These calculated values have been blurred a little, so none is exact.

Density functional theory with approximate HSE06 + SOC puts the ΔEc (In₀.₉₃₇₅Al₀.₀₆₂₅As₀.₈₁₂₅Sb₀.₁₈₇₅ relative to In₀.₄₃₇₅Al₀.₅₆₂₅As₀.₂₅Sb₀.₇₅) for the junction between In₀.₄₃₇₅Al₀.₅₆₂₅As₀.₂₅Sb₀.₇₅ and In₀.₉₃₇₅Al₀.₀₆₂₅As₀.₈₁₂₅Sb₀.₁₈₇₅, (001) orientation, at the in-plane lattice constant of InP₀.₆₂₅Sb₀.₃₇₅ at about -1.27 eV.
The approximate HSE06 + SOC data give the ΔEc (MgS relative to Cd₀.₃₇₅Mg₀.₆₂₅Se) for the junction between CdMgSe (Cd content 37.5%) and MgS, (001) orientation, at the in-plane lattice constant of Hg₀.₂₅Zn₀.₇₅Se as about 0.79 eV.
Result for the junction between ZnMgS (Zn content 56.25%) and ZnMgS (Zn content 75%), (001) orientation, at the in-plane lattice constant of Zn₀.₅₆₂₅Mg₀.₄₃₇₅S, approximate HSE06 + SOC level, ΔEc (Zn₀.₇₅Mg₀.₂₅S relative to Zn₀.₅₆₂₅Mg₀.₄₃₇₅S): about -0.24 eV.
Estimated ΔEc (AlAs relative to GaAs₀.₇₅P₀.₂₅) for the junction between GaAsP (P content 25%) and AlAs, (001) orientation, at the in-plane lattice constant of AlAs (approximate HSE06 + SOC): about 0.1 eV.
For reference, the approximate dielectric-dependent hybrid + SOC ΔEc (β-In₀.₂₅Ga₁.₇₅O₃ relative to β-Ga₂O₃) for β-Ga2O3/β-In0.25Ga1.75O3 on β-Al0.5Ga1.5O3(010) is -0.33 eV.
Note that the approximate HSE06 + SOC ΔEc (Si₀.₇₅Ge₀.₂₅ relative to Si₀.₅Ge₀.₅) for the junction between SiGe (Ge content 50%) and SiGe (Ge content 25%), (001) orientation, at the in-plane lattice constant of Si₀.₅Ge₀.₅ is about -0.06 eV.
The ΔEc (In₀.₁₂₅Al₀.₂₅Ga₀.₆₂₅As₀.₈₁₂₅Sb₀.₁₈₇₅ relative to GaAs₀.₈₁₂₅Sb₀.₁₈₇₅) obtained with approximate HSE06 + SOC for GaAs0.8125Sb0.1875/In0.125Al0.25Ga0.625As0.8125Sb0.1875 on AlP0.5625Sb0.4375(001) is about 0.1 eV.
Within approximate dielectric-dependent hybrid + SOC, the ΔEc (β-In₀.₅Ga₁.₅O₃ relative to β-Al₀.₇₅In₀.₅Ga₀.₇₅O₃) for the junction between β-Al₀.₇₅In₀.₅Ga₀.₇₅O₃ and β-(In₀.₂₅Ga₀.₇₅)₂O₃, (001) orientation, at the in-plane lattice constant of β-Al₀.₇₅In₀.₅Ga₀.₇₅O₃ comes to about -0.22 eV.
Next is the junction between AlAsP (P content 68.75%) and GaP, (001) orientation, at the in-plane lattice constant of AlAs₀.₃₁₂₅P₀.₆₈₇₅, where approximate HSE06 + SOC puts the ΔEc (GaP relative to AlAs₀.₃₁₂₅P₀.₆₈₇₅) at 0.4 eV.
The approximate dielectric-dependent hybrid + SOC data give the ΔEc (β-Ga₂O₃ relative to β-AlIn₀.₂₅Ga₀.₇₅O₃) for the junction between β-AlIn₀.₂₅Ga₀.₇₅O₃ and β-Ga₂O₃, (2̄01) orientation, at the in-plane lattice constant of β-Al₀.₂₅Ga₁.₇₅O₃ as about -0.48 eV.
If you need the ΔEc (PbZrO₃ relative to CaZrO₃) for the junction between CaZrO₃ and PbZrO₃, (001) orientation, at the in-plane lattice constant of CaZrO₃ (remark: this method failed a lab check: barrier for electrons), approximate dielectric-dependent hybrid + SOC gives -1.5 eV.
